Estimates for ideal, clean interfaces

Formula	Functional	Remark	Work of separation per unit area [J m⁻²]
PdGa(100) [P213]/V3Ge(100) [Pm-3n] junction	ML-r²SCAN+rVV10	-	3.75
Pm-3m TiRe(100) on P63/mmc Mg(10-11)	ML-r²SCAN+rVV10	-	3.47
Cu3Al(100) [Pmmn]/BeS(110) [F-43m] junction	ML-r²SCAN+rVV10	this method failed a lab check: work of separation	0.73
CrB4(100) [Pnnm]/Na(110) [Im-3m] junction	ML-r²SCAN+rVV10	-	2.02
Pm-3m LaCd(111) on P63/mmc Ta4AlC3(0001)	ML-r²SCAN+rVV10	-	2.79
P63mc AlN(10-10) on R-3 NiTiO3(10-11)	ML-r²SCAN+rVV10	-	2.15
Pd(100) [Fm-3m]/Ag3PO4(100) [P-43n] junction	ML-r²SCAN+rVV10	this method failed a lab check: work of separation	1.91
P4/mmm TiAl(110) on P4/mmm K2PdCl4(111)	ML-r²SCAN+rVV10	this method failed a lab check: work of separation	1.68